Estimates from a network trained on simulations for materials that may not exist (not calculations)

ZnTaO3F (P-1, no. 2), T = 300 K / ML-r2SCAN / frequency ω at which the normalized cumulative κ_L reaches 90% 315 cm^-1
Li5NBr2 (R-3m, no. 166), T = 300 K / ML-r2SCAN / frequency ω at which the normalized cumulative κ_L reaches 90% 211 cm^-1
BaSrAg2As2 (P-3m1, no. 164), T = 300 K / ML-r2SCAN+rVV10 / frequency ω at which the normalized cumulative κ_L reaches 90% 105 cm^-1
BaMnO2 (P3121), at 300 K / ML-r2SCAN / frequency ω at which the normalized cumulative κ_L reaches 90% 101 cm^-1
lutetium tantalate (LuTaO4) (Cmmm, no. 65), T = 300 K / ML-r2SCAN / frequency ω at which the normalized cumulative κ_L reaches 90% 210 cm^-1
CaCdTe2 (I-42d, no. 122), T = 300 K / ML-r2SCAN+rVV10 / frequency ω at which the normalized cumulative κ_L reaches 90% 71.8 cm^-1
TmCuW2O8 (P2/c), at 300 K / ML-r2SCAN / frequency ω at which the normalized cumulative κ_L reaches 90% 376 cm^-1
MgZrN2 (I4_1/amd, no. 141), T = 300 K / ML-r2SCAN / frequency ω at which the normalized cumulative κ_L reaches 90% 300 cm^-1
Li2CdZn3Ga2Se8 (Fm-3, no. 202), T = 300 K / ML-r2SCAN / frequency ω at which the normalized cumulative κ_L reaches 90% 68.3 cm^-1
VPt3O8 (P6_3mc, no. 186), T = 300 K / ML-r2SCAN / frequency ω at which the normalized cumulative κ_L reaches 90% 133 cm^-1
BaTi6S13 (P-1, no. 2), T = 300 K / ML-r2SCAN / frequency ω at which the normalized cumulative κ_L reaches 90% 184 cm^-1
Dy2OTe2 (Pnma, no. 62), T = 300 K / ML-r2SCAN / frequency ω at which the normalized cumulative κ_L reaches 90% 127 cm^-1
Mg2TeSe (P6_3/mmc, no. 194), T = 300 K / ML-r2SCAN+rVV10 / frequency ω at which the normalized cumulative κ_L reaches 90% 140 cm^-1
Ga2SeS2O2 (I4/m, no. 87), T = 300 K / ML-r2SCAN / frequency ω at which the normalized cumulative κ_L reaches 90% 128 cm^-1
Fe2TeSe3SO3 (P2_1, no. 4), T = 300 K / ML-r2SCAN+U / frequency ω at which the normalized cumulative κ_L reaches 90% 104 cm^-1
Cs2MoO4 (Pnma), at 300 K / ML-r2SCAN+rVV10 / frequency ω at which the normalized cumulative κ_L reaches 90% 105 cm^-1
CaCu2F6 (P-31m, no. 162), T = 300 K / ML-r2SCAN+U / frequency ω at which the normalized cumulative κ_L reaches 90% 185 cm^-1
RhSnTe (P2_1/c, no. 14), T = 300 K / ML-r2SCAN / frequency ω at which the normalized cumulative κ_L reaches 90% 112 cm^-1
Li4Y7V3GeW7O38 (P1, no. 1), T = 300 K / ML-r2SCAN+U / frequency ω at which the normalized cumulative κ_L reaches 90% 133 cm^-1
Ba2SbN3 (Cmc21), at 300 K / ML-r2SCAN / frequency ω at which the normalized cumulative κ_L reaches 90% 198 cm^-1
BaTa3Tl3W2O19 (P2_1, no. 4), T = 300 K / ML-r2SCAN / frequency ω at which the normalized cumulative κ_L reaches 90% 271 cm^-1
EuCrAuO6 (P-31c, no. 163), T = 300 K / ML-r2SCAN / frequency ω at which the normalized cumulative κ_L reaches 90% 154 cm^-1
Ra2FeSbO6 (P2_1/c, no. 14), T = 300 K / ML-r2SCAN+U / frequency ω at which the normalized cumulative κ_L reaches 90% 213 cm^-1
CaSiC2 (Pbca, no. 61), T = 300 K / ML-r2SCAN / frequency ω at which the normalized cumulative κ_L reaches 90% 223 cm^-1